Surrogate-model predictions

Crystal	Case	Theory	Remark	Result
monoclinic HfO2	N–Y defect pair (N_i–Y_Hf)	ML-predicted hybrid DFT (HSE06)	shallow levels aren't counted	(2−/4−) CTL below the CBM 1.78 eV
rutile TiO2	H–B defect pair (H_i–B_Ti)	ML-hybrid DFT (HSE06)	shallow levels aren't counted	(+/0) CTL below the CBM 2.93 eV